Machine-learning estimates, not calculations

cubic Rb2Se (110) covered by cubic ZrOS (110) by ML-r²SCAN+rVV10 → work per unit area to separate the interface into two free surfaces 1.04 J m-2
chalcopyrite CuInTe2 (110) covered by cubic Li2Te (110) by ML-r²SCAN+rVV10 → work per unit area to separate the interface into two free surfaces 0.79 J m-2
Pm-3m UO3(100) on I4mm Pb2ZrTiO6(110) [perovskite (100)] by ML-r²SCAN+rVV10 → work per unit area to separate the interface into two free surfaces 1.13 J m-2
cubic SiC2N4 (100) covered by tetragonal TiAlN2 (110) [rock salt (100)] by ML-r²SCAN+rVV10 (remark: this method failed a lab check: work of separation) → work per unit area to separate the interface into two free surfaces 1.48 J m-2
P-6m2 TaN(11-20) on R-3m MgCN2(01-12) by ML-r²SCAN+rVV10 (remark: this method failed a lab check: work of separation) → work per unit area to separate the interface into two free surfaces 1.53 J m-2
I4/mcm CoSn2(100) on Fm-3m CoSi2(110) by ML-r²SCAN+rVV10 → work per unit area to separate the interface into two free surfaces 1.81 J m-2
trigonal BaMg2P2 (0001) covered by hexagonal SrAgP (0001) by ML-r²SCAN+rVV10 → work per unit area to separate the interface into two free surfaces 1.42 J m-2
cubic BAs (110) covered by cubic NaBr (110) by ML-r²SCAN+rVV10 → work per unit area to separate the interface into two free surfaces 0.27 J m-2
I41/amd YSi2(001) on P42/mnm SnO2(100) by ML-r²SCAN+rVV10 (remark: this method failed a lab check: work of separation) → work per unit area to separate the interface into two free surfaces 1.93 J m-2
Pm-3m HfIr3(100) on Pnma SrZrO3(010) by ML-r²SCAN+rVV10 (remark: this method failed a lab check: work of separation) → work per unit area to separate the interface into two free surfaces 2.88 J m-2
hexagonal WS2 (0001) covered by bcc Cs (111) by ML-r²SCAN+rVV10 (remark: this method failed a lab check: work of separation) → work per unit area to separate the interface into two free surfaces 0.55 J m-2
orthorhombic K2PtS2 (001) covered by cubic LuMg (110) by ML-r²SCAN+rVV10 (remark: this method failed a lab check: work of separation) → work per unit area to separate the interface into two free surfaces 0.68 J m-2
cubic TaC (100) covered by cubic YH2 (111) by ML-r²SCAN+rVV10 → work per unit area to separate the interface into two free surfaces 2.03 J m-2
trigonal SrZn2P2 (0001) covered by rhombohedral Bi2Te2S (0001) by ML-r²SCAN+rVV10 → work per unit area to separate the interface into two free surfaces 0.5 J m-2
P4/mmm MnIr(110) on Fm-3m K2Pt(111) by ML-r²SCAN+rVV10 (remark: this method failed a lab check: work of separation) → work per unit area to separate the interface into two free surfaces 1.52 J m-2
rhombohedral KLaS2 (10-14) covered by bcc K (110) by ML-r²SCAN+rVV10 (remark: this method failed a lab check: work of separation) → work per unit area to separate the interface into two free surfaces 0.33 J m-2
trigonal ZrTe2 (0001) covered by body-centered tetragonal In (101) by ML-r²SCAN+rVV10 → work per unit area to separate the interface into two free surfaces 0.51 J m-2
orthorhombic Ta3S2 (010) covered by orthorhombic Cr3C2 (001) by ML-r²SCAN+rVV10 → work per unit area to separate the interface into two free surfaces 1.75 J m-2
Fm-3m YP(100) on I41/amd ZrSiO4(110) by ML-r²SCAN+rVV10 (remark: this method failed a lab check: work of separation) → work per unit area to separate the interface into two free surfaces 0.55 J m-2
cubic CsCl (100) covered by tetragonal Mo2B (211) by ML-r²SCAN+rVV10 (remark: this method failed a lab check: work of separation) → work per unit area to separate the interface into two free surfaces 0.78 J m-2
orthorhombic BaAu2P4 (011) covered by tetragonal CoGa3 (100) by ML-r²SCAN+rVV10 (remark: this method failed a lab check: work of separation) → work per unit area to separate the interface into two free surfaces 1.69 J m-2
Au(111) on MoO2(100) (tugarinovite structure) by ML-r²SCAN+rVV10 (remark: this method has passed no lab check, and failed one on pairs that react) → reversible work per unit area to separate the interface into two free surfaces 1.07 J m-2
tetragonal WB (112) covered by CsCl-type PrCd (100) by ML-r²SCAN+rVV10 → work per unit area to separate the interface into two free surfaces 3.08 J m-2
tetragonal Y2BiO2 (001) covered by monoclinic Pt3Si (110) by ML-r²SCAN+rVV10 → work per unit area to separate the interface into two free surfaces 3.6 J m-2